Estimates, from a fitted model

# ML-estimated Debye temperature [K]
BaPt2Fe2, 197
As3InMo, 269
TaGaFe2P2O11, 457
As7Dy2Ni12, 341
B3Te7, 173
LiSc3C4, 653
Ta2V3.44Si0.56 (#194), 368
K3Eu2Cl9, 181
Cs0.49Rb0.51F (#225), 196
Ca2AlNiP3, 381
SrAl5, 349
Zr6P16Pt7, 325
Ag0.4LaSe1.88Te0.12, 224
In0.8Pb0.2, 100
In2NiPt, 269
SrIrAs3, 258
Tl2Fe3As3, 213
Cs2Cd5Sb2P2, 170
Sn2AuI, 140
ScSi4 (#63), 590
C2H2Tm, 399
R3m Sn0.58Ge0.42Te, 169
SrNiGe3, 321
Ag5Te3, 153
LuAl2Mg5, 365
LiAlBr4 (lithium tetrabromoaluminate), 148
LiCa6Zn3FeP7, 372
B2C, 1372
MgPt2Sn, 227
Al2Ge0.07Si0.93O5, 835
Ti1.8Al0.2In5, 276
PPt2, 204